At the ML-r2SCAN level, NaPTeO5 [P-1] shows an electronic permittivity of 3.25.

According to ML-PBEsol, the (03-1) surface of Zr2Mn6CoRuRh2 [P1] has a work function of 4.27 eV.

At the ML-r2SCAN+rVV10 level, amorphous P60Hf31Ge9 oxide (remark: a learned potential made the glass) shows a formation energy of -2.73 eV/atom.

According to ML-r2SCAN, amorphous SiO$_2$/HfO$_2$ with a mixed-oxide dipole layer (75% Ga, 25% Mo) (remark: a learned potential made the glass; this method failed a lab check; the HfO2 is largely crystalline) has a threshold shift of 0.092 V.

At the ML-r2SCAN+rVV10 level, Fd-3m Y2Ti2O7(100) on R-3m Sb2Te3(0001) (remark: this method failed a lab check) shows a work of separation of 0.27 J/m².

At the ML-r2SCAN level, the dilute limit of C doping in body-centered cubic tantalum shows a heat of solution from its element of 0.37 eV.

According to ML-r2SCAN+rVV10, Ga$_2$SiS [I4$_1$/amd] has a formation energy of -0.27 eV per atom.

According to ML-r2SCAN with HSE06 band edges, Mn replacing Al in LiMgAlP$_2$ [P$\bar{1}$] (remark: further charges may be stable) has a transition level above valence band (+1/0) of 0.49 eV.